Machine-learning estimates, not calculations

monoclinic HfO2, first-neighbour pair formed by I at a site normally held by O and an interstitial K atom
functional: estimated HSE06
remark: shallow levels aren't counted
transition level above valence band (+4/+2): 0.95 eV

fluorite CaF2, 0 state of interstitial Ge atoms
functional: ML-HSE06
migration barrier: 0.72 eV

crystalline InGaZnO4, with Ga and Zn ordered in rows, nearest-neighbor pair of a Zr_Ga substitution and sodium on the indium site
functional: surrogate HSE06
binding energy with pair and constituents neutral: 2.9 eV

monoclinic ZrO2, O monovacancy immediately neighbouring B on the Zr sublattice
functional: surrogate HSE06
remark: shallow levels aren't counted
-1/-2 level, VBM-referenced: 5 eV

β-Ga2O3, extra, interstitial H atom beside Sc in place of one Ga atom
functional: ML-HSE06
stabilization energy of the pair in Sc_Ga(0) + H_i(+1) → Sc_Ga–H_i(+1): 0.09 eV

silicon, 1NN complex of Pd on the Si sublattice with the Ni-on-Si substitution
functional: surrogate HSE06
binding energy (attraction positive) for Ni_Si(-1) + Pd_Si(0) → Ni_Si–Pd_Si(-1): 1.24 eV

zinc-blende GaAs (F-43m), Ag_Ga-H_i complex
functional: estimated HSE06
binding energy (positive if they attract) (Fermi level at mid-gap): 1.25 eV

LaAlO3, W in interstitial configuration, q = +6, rhombohedral
functional: ML-predicted HSE06
kinetic barrier to long-range diffusion: 3.28 eV

hexagonal La2O3, As in interstitial configuration in the +1 charge state
functional: ML-estimated HSE06
energy barrier for diffusion (excluding formation): 0.95 eV

wurtzite GaN, Hf replacing a Ga atom next to a Ga interstitial
functional: surrogate HSE06
remark: shallow levels aren't counted
transition level above valence band (+4/+2): 1.52 eV

BeO (P63mc), Cu migration by the interstitial mechanism, wurtzite, charge -1
functional: ML-estimated r2SCAN
long-range migration barrier: 0.72 eV

rutile SnO2, Ca on Sn's site next to Zn on Sn's site
functional: surrogate HSE06
binding energy (positive if they attract) (Ca_Sn(0) + Zn_Sn(0) → Ca_Sn–Zn_Sn(0)): 1.55 eV

CuAu-type InGaAs2, Te at a site normally held by As directly beside Cl at a site normally held by As, an ordered alloy
functional: ML-estimated HSE06
remark: shallow levels aren't counted
+3/+1 level, VBM-referenced: 0.25 eV

ZrSiO4, interstitial Be atoms in the +2 charge state, zircon-type
functional: ML-r2SCAN
migration barrier: 0.36 eV

rutile GeO2, interstitial hydrogen beside a Be_Ge substitution
functional: estimated HSE06
binding energy, neutral complex from neutral partners: 4.11 eV

3C-SiC, complex formed by a silicon vacancy defect and vanadium at an interstitial site
functional: ML-predicted hybrid DFT (HSE06)
remark: shallow levels aren't counted
trap level E_t − E_v (+1/0): 1.29 eV

cubic diamond (C), 1NN complex of interstitial F with an empty C lattice site
functional: estimated HSE06
remark: shallow levels aren't counted
ε(-2/-3) referenced to the valence band edge: 4.9 eV

α-quartz SiO2, Cr atom at an interstitial site paired with a K atom at an interstitial site
functional: ML-estimated HSE06
remark: shallow levels aren't counted
E(+3/+2) − E_VBM: 1.78 eV

ZnTe (F-43m), vacancy left by a missing Te atom in the first coordination shell of substitutional Ta on the Zn site
functional: estimated HSE06
remark: shallow levels aren't counted
location of ε(0/-1) above the valence band edge: 1.84 eV

bixbyite Sc2O3, Sn on Sc's site next to interstitial Cl
functional: ML-predicted HSE06
pair binding energy (Sn_Sc(+1) + Cl_i(0) → Sn_Sc–Cl_i(+1)): 0.12 eV

2H-AlN, As_Al-B_Al pair
functional: ML-HSE06
binding energy for As_Al(+2) + B_Al(0) → As_Al–B_Al(+2): 0.31 eV

α-Al2O3, one Ti atom in place of a host Al atom immediately neighbouring Fe on the Al sublattice
functional: ML-predicted HSE06
binding energy (positive if they attract) (Fe_Al(-1) + Ti_Al(-1) → Fe_Al–Ti_Al(-2)): -0.17 eV

β-Si3N4 (P63/m), P_Si substitution beside As on the N site
functional: estimated HSE06
defect-pair binding energy for As_N(0) + P_Si(+1) → As_N–P_Si(+1): 0.67 eV

ZnO (P63mc), Cr_int in charge state 0, wurtzite
functional: surrogate r2SCAN
migration barrier: 0.95 eV